Properties predicted by machine learning for possibly hypothetical materials

ML-r²SCAN with HSE06 band edges predicts that V3Pd on O-terminated diamond(001) (remark: this method failed a lab check) has an electron barrier of 2.78 eV. ML-r²SCAN with HSE06 band edges predicts that CoSn2 on 3C-SiC(110) (remark: this method failed a lab check) has an electron barrier of 0.64 eV. ML-r²SCAN with HSE06 band edges predicts that H-terminated diamond(111) with a RuGa overlayer (remark: this method failed a lab check) has an electron barrier of 4.80 eV. ML-r²SCAN with HSE06 band edges gives CdZnTe₂(001) with a PdSb₂ overlayer (remark: this method failed a lab check) an electron barrier of 0.91 eV. ML-r²SCAN with HSE06 band edges gives ZnO(101̄0) with a Mg₂Au overlayer (remark: this method failed a lab check) an electron barrier of -0.17 eV. ML-r²SCAN with HSE06 band edges gives Ge(111) with a MoSi₂ overlayer (remark: this method failed a lab check) an electron barrier of 0.70 eV. ML-r²SCAN with HSE06 band edges gives O-terminated diamond(111) with a Be₂Fe overlayer (remark: this method failed a lab check) an electron barrier of 2.38 eV. ML-r²SCAN with HSE06 band edges predicts that β-Ga₂O₃(001) with a LaPd₃ overlayer (remark: this method failed a lab check) has an electron barrier of 0.13 eV. ML-r²SCAN with HSE06 band edges predicts that Si(110) with a Pt₃Sn overlayer, with Ga segregated at the interface (remark: this method failed a lab check) has an electron barrier of 0.69 eV. ML-r²SCAN with HSE06 band edges gives β-Ga₂O₃(2̄01) with a RuAl overlayer (remark: this method failed a lab check) an electron barrier of -0.14 eV. ML-r²SCAN with HSE06 band edges gives InGaAs₂(001) with a ZrBi overlayer (remark: this method failed a lab check) an electron barrier of -0.27 eV. ML-r²SCAN with HSE06 band edges gives TiN on GaN(10-10) (remark: this method failed a lab check) an electron barrier of 0.68 eV. ML-r²SCAN with HSE06 band edges predicts that Si(110) with a HfB₂ overlayer, with Sn segregated at the interface (remark: this method failed a lab check) has an electron barrier of 0.40 eV. ML-r²SCAN with HSE06 band edges predicts that ErZn12 on AlGaN2(10-10) (remark: this method failed a lab check; 4f levels left out) has an electron barrier of 1.94 eV. ML-r²SCAN with HSE06 band edges predicts that Si(111) with a HfRu overlayer, with Sc segregated at the interface (remark: this method failed a lab check) has an electron barrier of 0.36 eV. ML-r²SCAN with HSE06 band edges gives ZnO(0001̄) with a TaS₂ overlayer (remark: this method failed a lab check) an electron barrier of 0.87 eV. ML-r²SCAN with HSE06 band edges gives ZnO(0001̄) with a HfRu overlayer (remark: this method failed a lab check) an electron barrier of 0.24 eV. ML-r²SCAN with HSE06 band edges predicts that SiGe(110) with a Sc₃CoC₄ overlayer (remark: this method failed a lab check) has an electron barrier of 0.59 eV. ML-r²SCAN with HSE06 band edges gives CdSe(0001) with a Cr₃Ge overlayer (remark: this method failed a lab check) an electron barrier of -0.32 eV. ML-r²SCAN with HSE06 band edges gives c-BN(110) with an ErGa₃ overlayer (remark: this method failed a lab check; 4f levels left out) an electron barrier of 2.41 eV. ML-r²SCAN with HSE06 band edges gives Pd5In3 on Si(001) (remark: this method failed a lab check) an electron barrier of 0.62 eV. ML-r²SCAN with HSE06 band edges predicts that InGaP₂(110) with a V₃Ir overlayer (remark: this method failed a lab check) has an electron barrier of 0.80 eV. ML-r²SCAN with HSE06 band edges predicts that BeTe(110) with a Ca₃Au overlayer (remark: this method failed a lab check) has an electron barrier of 1.04 eV. ML-r²SCAN with HSE06 band edges predicts that Si(111) with a LaGa₂ overlayer, with Sn segregated at the interface (remark: this method failed a lab check) has an electron barrier of 0.37 eV. ML-r²SCAN with HSE06 band edges gives Ge(111) with a TaSi₂ overlayer (remark: this method failed a lab check) an electron barrier of 0.61 eV. ML-r²SCAN with HSE06 band edges predicts that Ga₂AsP(001) with a V₃B₂ overlayer (remark: this method failed a lab check) has an electron barrier of 0.95 eV. ML-r²SCAN with HSE06 band edges predicts that O-terminated diamond(001) with an Yb overlayer (remark: this method failed a lab check) has an electron barrier of 4.23 eV. ML-r²SCAN with HSE06 band edges gives Ge(001) with a Nb₃Ga overlayer (remark: this method failed a lab check) an electron barrier of 0.49 eV. ML-r²SCAN with HSE06 band edges gives InAlAs₂(001) with a Nb₃Os overlayer (remark: this method failed a lab check) an electron barrier of 0.55 eV. ML-r²SCAN with HSE06 band edges gives AlAs(110) with a ScCo overlayer (remark: this method failed a lab check) an electron barrier of 0.58 eV. ML-r²SCAN with HSE06 band edges gives SiGe(001) with a MoPt₂Si₃ overlayer (remark: this method failed a lab check) an electron barrier of 0.82 eV. ML-r²SCAN with HSE06 band edges predicts that ZnO(101̄0) with an Ag₃Sb overlayer (remark: this method failed a lab check) has an electron barrier of 0.16 eV.